compound; space group; system; theory; remark; result
TiCo4Sn; F-43m; -; ML-r2SCAN; -; formation energy per atom -0.1 eV atom⁻¹
(001)-oriented CuAgMo₄ surface; P4/mmm; -; ML-r2SCAN; -; electron work function 4.1 eV
Fm-3m Co(100) on P-421m BaS3(001); -; -; ML-r2SCAN+rVV10 with HSE06 band edges; this method failed a lab check; n-type Schottky barrier 1.1 eV
ordered Cd₀.₇₅Zn₀.₂₅Te; P4̄3m; neutral V_Te defect, Te-rich limit; ML-r2SCAN+rVV10; -; formation energy E_f 2.8 eV